Estimated by a model fitted to DFT

| compound | theory | remark | W_sep [J m⁻²] |
|---|---|---|---|
| Nb (110) on a SrMoO4 (001) (scheelite type) substrate | ML-r2SCAN+rVV10 | this method failed a lab check: a work of adhesion's change between two substrates | 1.88 |
| Fm-3m PtSn2(111) on Fm-3m NaCl(110) | ML-r2SCAN+rVV10 | this method failed a lab check: work of separation | 0.34 |
| P-3m1 La2O3(01-11) on R-3c NdAlO3(10-14) | ML-r2SCAN+rVV10 | - | 1.45 |
| rhombohedral B6As (0001)/6H SiC (0001)A junction | ML-r2SCAN+rVV10 | - | 3.91 |
| R-3m PdCoO2(01-15) on P63/mcm Y5Si3(0001) | ML-r2SCAN+rVV10 | - | 3.99 |
| I4/mcm Mo5Ge3(101) on P63/mmc Tb(10-10) | ML-r2SCAN+rVV10 | - | 3.47 |
| tetragonal TmOI (001)/cubic BeTe (110) junction | ML-r2SCAN+rVV10 | - | 0.19 |
| orthorhombic YSi (010)/orthorhombic Co2Si (100) junction | ML-r2SCAN+rVV10 | - | 3.8 |
| tetragonal CuAu (101)/tetragonal Sr4P2O (101) junction | ML-r2SCAN+rVV10 | this method failed a lab check: work of separation | 1.43 |
| cubic YRh2 (110)/cubic Pd16S7 (110) junction | ML-r2SCAN+rVV10 | - | 3.47 |
| hexagonal YSi2 (11-20)/cubic NaBr (110) junction | ML-r2SCAN+rVV10 | this method failed a lab check: work of separation | 0.37 |
| orthorhombic LaRh (010)/trigonal CaMg2Sb2 (0001) junction | ML-r2SCAN+rVV10 | this method failed a lab check: work of separation | 1.19 |